LiBa2PuO6 [Fm-3m]
functional: ML-r2SCAN
shear modulus of elasticity: 44.0 GPa

Ba2YAlTe5 [Cmc2_1]
functional: ML-r2SCAN
shear modulus of elasticity: 16.3 GPa